Values estimated by a neural network for possibly hypothetical materials (not first-principles results):

According to ML-r²SCAN with HSE06's shift, amorphous Sb28S72 (remark: a learned potential made the glass; this method failed a lab check) has a predicted optical band gap E$_{g}$ from the Tauc plot of 1.76 eV.

At the ML-r²SCAN with HSE06's shift level, glassy silicon boron calcium barium oxynitride (B/(Si+B+Ca+Ba) = 0.27, Ca/(Si+B+Ca+Ba) = 0.08, Ba/(Si+B+Ca+Ba) = 0.06, N/(N+O) = 0.21) (remark: a learned potential made the glass; this method failed a lab check) shows a predicted optical band gap E$_{g}$ from the Tauc plot of 5.62 eV.

According to ML-r²SCAN with HSE06's shift, glassy Nb$_{0.6}$Hf$_{0.4}$O$_{2.3}$ (remark: a learned potential made the glass; this method failed a lab check) has a predicted optical band gap E$_{g}$ from the Tauc plot of 4.27 eV.

At the ML-r²SCAN with HSE06's shift level, glassy Si$_{0.67}$B$_{0.19}$P$_{0.14}$O$_{1.97}$ (remark: a learned potential made the glass; this method failed a lab check) shows a predicted optical band gap E$_{g}$ from the Tauc plot of 7.99 eV.